Estimates for ideal, clean interfaces

| formula | theory | remark | work of separation [J m-2] |
|---|---|---|---|
| Pm-3m YbPd(110) on P6/mmm SrPd5(0001) | ML-predicted r2SCAN+rVV10 | - | 3.36 |
| orthorhombic SrSnO3 (010)/pyrite-type RuSe2 (100) interface | ML-predicted r2SCAN+rVV10 | - | 1.36 |
| fcc Pt (110)/rhombohedral Al4C3 (0001) interface | ML-predicted r2SCAN+rVV10 | this method failed a lab check: work of separation | 2.89 |
| tetragonal TaTe4 (100)/trigonal Co2AlSi2 (11-20) interface | ML-predicted r2SCAN+rVV10 | - | 1.01 |